Properties predicted by machine learning for known or invented materials

Calculations on the (20-1) surface of Rb2SmC2Se7 (space group C2) (from the bulk band edges) with ML-hybrid DFT (HSE06) (remark: 4f levels left out) yield a VBM depth below vacuum of 5.24 eV.